an ML model of a dielectric-dependent hybrid with spin–orbit coupling gives the BiLuO<sub>3</sub>–SrHfO<sub>3</sub> heterointerface, (001) orientation, at the in-plane lattice constant of SrTiO<sub>3</sub> (remark: this method failed a lab check) a valence band offset ΔE<sub>v</sub> (positive if lower in SrHfO<sub>3</sub>) of 1.5 eV.

ML-DFT (r2SCAN) gives the (0001) surface of PrPdP (P6<sub>3</sub>/mmc) a workfunction of 2.1 eV.